Surrogate-model predictions

## 4H-carborundum, N–In defect pair (N_Si–In_Si)
estimated HSE06 results
remark: shallow levels aren't counted
(-1/-2) charge transition level above the VBM: 2.98 eV